Estimates for ideal, clean interfaces

Calculations on R-3m Ti5Al2C3(0001) on R-3m NaLuS2(10-14) with estimated r2SCAN+rVV10 (remark: this method failed a lab check: work of separation) yield a work of separation W_sep of 1.62 J m⁻².
Calculations on a film of Pt2Si(101) on Er(10-11) with estimated r2SCAN+rVV10 yield a work of separation W_sep of 3.97 J m⁻².
With estimated r2SCAN+rVV10, we obtain for I4/mcm Zr2Ni(110) on R-3m YOF(0001) (remark: this method failed a lab check: work of separation) a work of separation W_sep of 0.96 J m⁻².
With estimated r2SCAN+rVV10, we obtain for a film of Ir3Si(110) on Ru5Si3(110) a work of separation W_sep of 5.18 J m⁻².
Calculations on a film of Ti5Si4(100) on NbP(101) with estimated r2SCAN+rVV10 yield a work of separation W_sep of 3.9 J m⁻².
Calculations on a film of InTe(100) on LaMg2(100) with estimated r2SCAN+rVV10 yield a work of separation W_sep of 2.12 J m⁻².
Calculations on Fm-3m Au(111) on P4/mmm NbRu(110) with estimated r2SCAN+rVV10 yield a work of separation W_sep of 3.44 J m⁻².
Calculations on a film of GaSe(0001) [P63/mmc] on Na2Se(111) with estimated r2SCAN+rVV10 yield a work of separation W_sep of 0.21 J m⁻².
Calculations on a film of LaZn5(10-10) on CoSn2(100) with estimated r2SCAN+rVV10 yield a work of separation W_sep of 2.23 J m⁻².
With estimated r2SCAN+rVV10, we obtain for a film of Bi(0001) on V3S(110) a work of separation W_sep of 1.17 J m⁻².
Calculations on a film of MoB2(10-14) on ScGe2(001) with estimated r2SCAN+rVV10 yield a work of separation W_sep of 2.48 J m⁻².
Calculations on P42/mnm CrO2(100) on Pm-3n Nb3Sn(110) with estimated r2SCAN+rVV10 yield a work of separation W_sep of 4.54 J m⁻².
Calculations on a film of Co2MnSi(111) on NiGe(101) with estimated r2SCAN+rVV10 yield a work of separation W_sep of 4.03 J m⁻².
Calculations on Fm-3m Co2FeAl(110) on Pm-3m ScPd3(110) with estimated r2SCAN+rVV10 yield a work of separation W_sep of 3.83 J m⁻².
With estimated r2SCAN+rVV10, we obtain for a film of Fe3Al2Si4(001) on Pt6Si5(001) a work of separation W_sep of 3.67 J m⁻².
With estimated r2SCAN+rVV10, we obtain for a film of ZrB12(111) on ZrSi(010) a work of separation W_sep of 3.72 J m⁻².
With estimated r2SCAN+rVV10, we obtain for a film of CoGe(100) on ZnSb(001) (remark: this method failed a lab check: work of separation) a work of separation W_sep of 1.44 J m⁻².
Calculations on a film of CaO(100) on InSe(0001) [P63/mmc] with estimated r2SCAN+rVV10 yield a work of separation W_sep of 0.36 J m⁻².
With estimated r2SCAN+rVV10, we obtain for Mg(0001) bonded to Ti-terminated TiB2(0001) (remark: this method has passed no lab check, and failed one on pairs that react) a work of separation W_sep of 2.74 J m⁻².
Calculations on a film of Rb2TeCl6(111) on Mg2Sn(111) with estimated r2SCAN+rVV10 yield a work of separation W_sep of 0.64 J m⁻².
With estimated r2SCAN+rVV10, we obtain for a film of ZnSnSb2(100) on CaS(100) a work of separation W_sep of 0.23 J m⁻².
Calculations on Fd-3m Ti2C(110) on Pnma YF3(010) with estimated r2SCAN+rVV10 (remark: this method failed a lab check: work of separation) yield a work of separation W_sep of 0.96 J m⁻².
With estimated r2SCAN+rVV10, we obtain for a film of tetragonal BaTiO3(100) on Bi2Al4O9(001) a work of separation W_sep of 0.96 J m⁻².
With estimated r2SCAN+rVV10, we obtain for a film of TiAl3(112) on SiGe(110) (remark: this method failed a lab check: work of separation) a work of separation W_sep of 2.42 J m⁻².